At the ML-r2SCAN+rVV10 level, Ti3VSi12O4 (space group #221) shows a formation energy per atom of -0.93 eV atom⁻¹.
According to ML-DFT-r2SCAN, Ca5Pu2Mg3In14Pt4 (space group I4/mmm) has a formation energy per atom of -0.63 eV atom⁻¹.
At the ML-DFT-r2SCAN level, HfZr2AuN (space group P4/mmm) shows a formation energy per atom of -1.08 eV atom⁻¹.
At the ML-r2SCAN+U level, Mn2CrSbO6 (space group #155) shows a formation energy per atom of -2.00 eV atom⁻¹.